A fitted model's guesses for real and hypothetical materials (not simulated directly)

ML-DFT-r2SCAN gives Ca3SeF4 [Cmce] a m_h of 1.1 m0.

ML-r2SCAN+rVV10 with HSE06 band edges gives Co substituting for Mg in MgMn2As2 [P-3m1] (growth conditions most conducive to defect formation) (remark: further charges may be stable) a formation energy with the Fermi level at midgap of 1.0 eV.

ML-r2SCAN+rVV10 with HSE06 band edges predicts that SnSe2 monolayer in contact with AuIn2 (111) (remark: this method failed a lab check) has an n-type barrier height of 0.0 eV.

ML-r2SCAN with hybrid band edges gives the amorphous La0.9Mg0.1O1.45/Ge interface (remark: a learned potential made the glass; this method failed a lab check) a CBO (insulator minus the semiconductor) of 2.8 eV.

ML-r2SCAN0 predicts that CaB2Se4 [I-42d] (remark: without LO-TO splitting) has a maximum zone-center phonon frequency (no LO-TO splitting) of 688 cm-1.

ML-r2SCAN+U gives CeNpO4 [R-3m] a CBM effective mass of 8 m0.

ML-r2SCAN+rVV10 with HSE06 band edges gives a film of CuAu (101) on baryte-type BaSO4 (100) an n-type barrier height of 3.6 eV.

ML-r2SCAN+rVV10 gives Ba2GeSe4 [P21/m] (at 300 K) an isotopically pure lattice thermal conductivity of 0.7 W/(m K).

ML-DFT-r2SCAN predicts that Nd6N3S4Br [Pnma] has a m_h of 2.6 m0.

ML-r2SCAN+U gives the MnSnGeO5 (101) surface [Pnma] (from the bulk band edges) an E_vac − E_VBM of 5.8 eV.

ML-DFT-r2SCAN gives the Dy/CdSe (000-1) interface a γ_int of -3.1 J/m².

ML-r2SCAN+rVV10 gives a film of CuPd (110) on tugarinovite-type WO2 (111) (remark: this method failed a lab check) an ideal work of separation (W_sep) of 1.9 J/m².

ML-DFT-r2SCAN predicts that YTeF [P6_3/mmc] has a CBM effective mass of 0.4 m0.

ML-r2SCAN+rVV10 with HSE06 band edges gives BaNiF6 (10-10) (R-3m)/Zr3GeO8 (001) (I-42m) a valence band offset E_v(film) − E_v(substrate) of -2.2 eV.

ML-DFT-r2SCAN gives NdMgON [Pca21] (remark: without LO-TO splitting) a maximum zone-center phonon frequency (no LO-TO splitting) of 613 cm-1.

ML-HSE06+SOC gives the junction between In0.6875Al0.3125P0.875Sb0.125 and Ga0.5625Al0.4375Sb grown on GaSb(001) (remark: this method failed a lab check) a valence band offset E_v(first layer) − E_v(second layer) of -0.5 eV.